Estimates for ideal, clean interfaces

## cubic PbTe (100) on cubic C (111)
surrogate r2SCAN+rVV10 results
work of separation: 2.03 J/m^2

## P4/mmm PdHg(110) on P42/mnm Ti2N(111)
surrogate r2SCAN+rVV10 results
work of separation: 3.02 J/m^2

## cubic PaN (111) on cubic Cu₃Au (111)
surrogate r2SCAN+rVV10 results
work of separation: 3.36 J/m^2

## cubic V (110) on cubic CuS₂ (100)
surrogate r2SCAN+rVV10 results
work of separation: 5.01 J/m^2

## hexagonal Ti₂AlC (0001) on W (111) (Im3̄m)
surrogate r2SCAN+rVV10 results
work of separation: 4.33 J/m^2

## cubic ThN (111) on monoclinic Hf₂Te (001)
surrogate r2SCAN+rVV10 results
work of separation: 1.97 J/m^2

## Fm-3m Al(111) on Pm-3m CuAu3(111)
surrogate r2SCAN+rVV10 results
work of separation: 2.89 J/m^2

## hexagonal Re (0001) on orthorhombic RuB₂ (100)
surrogate r2SCAN+rVV10 results
work of separation: 4.94 J/m^2

## PbF₂ (111) with a RuAl (110) overlayer
surrogate r2SCAN+rVV10 results
remark: this method failed a lab check: a work of adhesion's change between two substrates
work of separation: 0.98 J/m^2

## P-3m1 CaMg2N2(10-11) on I-42d CuGaSe2(101)
surrogate r2SCAN+rVV10 results
work of separation: 0.92 J/m^2

## tetragonal Mo₅Ge₃ (100) on cubic Pb (100)
surrogate r2SCAN+rVV10 results
work of separation: 1.62 J/m^2

## tetragonal TiSb₂ (110) on hexagonal Ti (0001)
surrogate r2SCAN+rVV10 results
work of separation: 3 J/m^2